Estimates, from a fitted model

Columns: ML-estimated direct gap [eV]; ML-estimated thermal conductivity [W m⁻¹ K⁻¹]
Cd3Te2Cl2, 3.00 0.64
Eu3Li2Sn2S8, 1.95 1.4
Hg5B2O8, 2.87 2.2
Ge3Sb4, 0.41 7.0
ZnBiCr2O8 (P-1, #2), 2.47 1.6
ZrNF (zirconium nitride fluoride), 3.60 6.5
RbBaAsS4, 3.04 1.0
MnCdB2F10, 6.65 1.6